Surrogate-model predictions for real and hypothetical materials:

At the ML-r2SCAN+rVV10 level, a-Sb$_{19}$Te$_{40}$Se$_{41}$ (at.%) (remark: a learned potential made the glass) shows a density of 5.39 g/cm³.
According to ML-r²SCAN, Ba$_3$Be$_3$SiAs (space group C2/m, no. 12) has a formation energy of -0.44 eV per atom.
According to ML-r²SCAN, NiNbAu$_4$ (space group Cmmm, no. 65) has a bulk modulus of 171 GPa.
At the ML-HSE06 + spin-orbit coupling level, AlAs/In$_{0.75}$Ga$_{0.25}$As$_{0.625}$P$_{0.375}$, pseudomorphic on InP(001) (remark: this method failed a lab check) shows a hole barrier from the first layer into the second of -0.26 eV.
At the ML-HSE06 level, an In$_3$SbO$_6$(001) slab (space group P2$_1$/m, no. 11) (from the bulk band edges) shows an ionization energy of 6.54 eV.
At the ML model of a learned potential level, a-Si$_{0.7}$Ta$_{0.3}$O$_{1.932}$N$_{0.145}$ shows a density of 3.73 g/cm³.
According to ML-r²SCAN, a CaV$_2$H$_{34}$C$_{26}$O$_{14}$(20$\bar{1}$) slab (space group P2$_1$, no. 4) (from the bulk band edges) has an ionization energy of 5.66 eV.
At the ML-r2SCAN+rVV10 level, Pb(001) on TaC(001) (rock salt structure) (remark: this method failed a lab check) shows a work of separation of 0.95 J/m².